# Predictions of a model fitted to DFT (not first-principles results)

With ML-r²SCAN+rVV10, we obtain for hexagonal BN(0001) on cubic BaZrO3(100) (remark: this method failed a lab check) a work of separation of 0.49 J/m². Calculations on the InAsSb (12.5% Sb)/In0.625Al0.1875Ga0.1875As0.4375Sb0.5625 heterojunction on a (001) GaSb substrate with ML-HSE06 + SOC (remark: this method failed a lab check) yield a hole barrier from the first layer into the second of -0.21 eV. Calculations on CaLa2Cr3GeO11 in Cm with ML-r²SCAN+U (remark: without LO-TO splitting) yield a highest zone-center phonon frequency of 765 cm-1. With ML-DFT (r2SCAN), we obtain for Mg6ZrO8 in #225 an electronic permittivity of 3.18.